Zn$_{7}$RuTaO$_{4}$N$_{5}$(0 1 0) slab in Cc | ML-RPBE | DFT-RPBE adsorption energy E$_{ads}$ of S: -0.3 eV